## B9H24Ga2N2 (space group P2/c)
ML-r2SCAN+rVV10 results
VB1–VB2 splitting: 0.000 eV

## Mg2Sc2O5 (space group P-6)
ML-DFT (r2SCAN) results
VB1–VB2 splitting: 0.060 eV

## KRaAsS4 (space group P21/m)
ML-r2SCAN+rVV10 results
VB1–VB2 splitting: 0.072 eV

## PtSnO4 (space group Pnma)
ML-DFT (r2SCAN) results
VB1–VB2 splitting: 0.027 eV